Estimated by a model fitted to DFT

Task: estimate the ML-r²SCAN+rVV10 result for cubic YH$_2$(111) grown on orthorhombic Cu$_3$AsS$_4$(010) (remark: this method failed a lab check: work of separation).
Answer: interfacial work of separation 2.4 J m⁻²

Q: What does ML-r²SCAN+rVV10 give for full-Heusler Co$_2$FeSi(110) grown on orthorhombic perovskite NdRhO$_3$(100) (remark: this method failed a lab check: work of separation)?
A: The interfacial work of separation is 2.9 J m⁻².

Q: What does ML-r²SCAN+rVV10 give for B2 ThTe(111) grown on tetragonal CdAs$_2$(110) (remark: this method failed a lab check: work of separation)?
A: The interfacial work of separation is 2 J m⁻².

Task: estimate the ML-r²SCAN+rVV10 result for cubic TiRu(100) grown on cubic ZrMo$_2$(100).
Answer: interfacial work of separation 4.8 J m⁻²

Task: estimate the ML-r²SCAN+rVV10 result for TiSi$_2$(010) [Fddd] grown on cubic InP(111)A (remark: this method failed a lab check: work of separation).
Answer: interfacial work of separation 1.6 J m⁻²

Q: What does ML-r²SCAN+rVV10 give for hexagonal WN(0001) grown on cubic Si(111) (remark: this method failed a lab check: work of separation)?
A: The interfacial work of separation is 4 J m⁻².

Task: estimate the ML-r²SCAN+rVV10 result for cubic TiW(110) [bcc (110)] grown on cubic HfW$_2$(110).
Answer: interfacial work of separation 5 J m⁻²

Q: What does ML-r²SCAN+rVV10 give for tetragonal PrOBr(001) grown on hexagonal ZnO(10$\bar{1}$0)?
A: The interfacial work of separation is 0.4 J m⁻².

Q: What does ML-r²SCAN+rVV10 give for P63mc GaN(0001)B on P63/mmc MoS2(0001)?
A: The interfacial work of separation is 0.5 J m⁻².

Q: What does ML-r²SCAN+rVV10 give for orthorhombic Ca$_2$SnO$_4$(111) grown on cubic GaP(110)?
A: The interfacial work of separation is 0.9 J m⁻².

Task: estimate the ML-r²SCAN+rVV10 result for face-centered cubic Pt(111) grown on cubic Ar(110) (remark: this method failed a lab check: work of separation).
Answer: interfacial work of separation 0.2 J m⁻²

Task: estimate the ML-r²SCAN+rVV10 result for Ag2BaSnSe4(001) [I222]/GaSb(110) [F-43m].
Answer: interfacial work of separation 0.4 J m⁻²